Surrogate-model predictions

1. monoclinic HfO2 (space group P21/c), In on Hf's site next to interstitial C: ML-predicted DFT-HSE06 E_bind (In_Hf′ + C_i× ⇌ (In_Hf–C_i)′, isolated defects minus complex) 0.33 eV
2. sapphire (aluminium oxide), pair made of substitutional magnesium on the aluminum site and substitutional phosphorus on the oxygen site (Mg_Al–P_O): ML-estimated DFT-HSE06 E_bind (Mg_Al′ + P_O• ⇌ (Mg_Al–P_O)×, isolated defects minus complex) 0.62 eV